Surrogate-model predictions

## hafnium oxide HfO₂ (space group Pca2₁, orthorhombic), Mnᵢ-C_Hf pair
ML-HSE06 results
binding energy (positive if they attract) (C_Hf(0) + Mn_i(0) → C_Hf–Mn_i(0)): 2.18 eV

## zinc-blende SiC, Zn_C-B_C pair
ML-HSE06 results
remark: shallow levels aren't counted
transition level above valence band (+2/+1): 0.06 eV

## Al2O3 (space group R-3c), Te migration by the interstitial mechanism, corundum, charge +4
surrogate r2SCAN results
migration barrier: 3.65 eV

## monoclinic ZrO₂, P_Zr-N_O pair
ML-HSE06 results
binding energy (positive if they attract) (N_O(+3) + P_Zr(+1) → N_O–P_Zr(+4)): 1.78 eV